At the ML-r2SCAN level, cubic RhIrZnAl (space group F-43m) shows a Drude plasma energy ħΩ_p of 6.37 eV.

According to ML-r2SCAN, CdLa2Cu9 (space group I4/mmm) has a Drude plasma energy ħΩ_p of 3.81 eV.

According to ML-r2SCAN, cubic YMnRh2 (space group Fm-3m) has a Drude plasma energy ħΩ_p of 4.39 eV.

At the ML-r2SCAN level, tetragonal ZrMn2Ga4 (space group I4/mmm) shows a Drude plasma energy ħΩ_p of 3.15 eV.

At the ML-r2SCAN level, monoclinic Hf3MnCu6Si5Ge2 (space group P2/m) shows a Drude plasma energy ħΩ_p of 2.58 eV.

According to ML-r2SCAN, orthorhombic Ca6CdSb (space group Amm2) has a Drude plasma energy ħΩ_p of 2.16 eV.

At the ML-r2SCAN level, TiFe5CoNi9 (space group I4/mmm) shows a Drude plasma energy ħΩ_p of 4.31 eV.

At the ML-r2SCAN level, tetragonal HfTi5Zn4 (space group P4/mmm) shows a Drude plasma energy ħΩ_p of 2.23 eV.

At the ML-r2SCAN level, G-phase Ti6Ni16Ge7 shows a Drude plasma energy ħΩ_p of 1.85 eV.

According to ML-r2SCAN, hexagonal HoZn3In9Ir3 (space group P-6m2) has a Drude plasma energy ħΩ_p of 3.81 eV.

At the ML-r2SCAN level, rhombohedral Sc21Co28PtRh7Au (space group R-3m) shows a Drude plasma energy ħΩ_p of 2.30 eV.

At the ML-r2SCAN level, rhombohedral BaPt6Al12 (space group R-3m) shows a Drude plasma energy ħΩ_p of 2.41 eV.